Properties predicted by machine learning for known or invented materials.

When the Tl(10$\bar{1}$0)/1L Bi$_{2}$Se$_{3}$ contact is calculated with ML-r²SCAN+rVV10 with HSE06 band edges (remark: this method failed a lab check), the electron barrier is -0.88 eV. We ran ML-r²SCAN+rVV10 with HSE06 band edges on the TiN(100)/1L PtSe$_{2}$ contact (remark: this method failed a lab check) and found that its electron barrier is 0.49 eV. When the IrTe$_{2}$/1L SnS contact is calculated with ML-r²SCAN+rVV10 with HSE06 band edges (remark: this method failed a lab check), the electron barrier is 1.52 eV. We ran ML-r²SCAN+rVV10 with HSE06 band edges on the Cu$_{3}$Au(111)/1L phosphorene contact (remark: this method failed a lab check) and found that its electron barrier is 0.45 eV. When monolayer ZrSe2 on 1T-TaSe2 is calculated with ML-r²SCAN+rVV10 with HSE06 band edges (remark: this method failed a lab check), the electron barrier is 0.26 eV. When monolayer PtS2 on HfN(100) is calculated with ML-r²SCAN+rVV10 with HSE06 band edges (remark: this method failed a lab check), the electron barrier is 1.04 eV. When monolayer PbI2 on Ni(100) is calculated with ML-r²SCAN+rVV10 with HSE06 band edges (remark: this method failed a lab check), the electron barrier is 1.00 eV. When the Cu(110)/1L arsenene contact is calculated with ML-r²SCAN+rVV10 with HSE06 band edges (remark: this method failed a lab check), the electron barrier is 0.64 eV. We ran ML-r²SCAN+rVV10 with HSE06 band edges on monolayer antimonene on V(110) (remark: this method failed a lab check) and found that its electron barrier is 0.79 eV. We ran ML-r²SCAN+rVV10 with HSE06 band edges on the Pd(110)/1L MoS$_{2}$ contact (remark: this method failed a lab check) and found that its electron barrier is 0.91 eV. We ran ML-r²SCAN+rVV10 with HSE06 band edges on the Au(100)/1L ZrS$_{3}$ contact (remark: this method failed a lab check) and found that its electron barrier is 0.17 eV. We ran ML-r²SCAN+rVV10 with HSE06 band edges on the PtTe$_{2}$/1L SnSe$_{2}$ contact (remark: this method failed a lab check) and found that its electron barrier is 0.15 eV. When monolayer MoS2 on Tl(0001) is calculated with ML-r²SCAN+rVV10 with HSE06 band edges (remark: this method failed a lab check), the electron barrier is 0.22 eV. When the CoSi$_{2}$(110)/1L PtSe$_{2}$ contact is calculated with ML-r²SCAN+rVV10 with HSE06 band edges (remark: this method failed a lab check), the electron barrier is 0.95 eV. We ran ML-r²SCAN+rVV10 with HSE06 band edges on monolayer PtS2 on 1T-TaSe2 (remark: this method failed a lab check) and found that its electron barrier is 0.77 eV. When the Ga(010)/1L GaSe contact is calculated with ML-r²SCAN+rVV10 with HSE06 band edges (remark: this method failed a lab check), the electron barrier is 1.03 eV.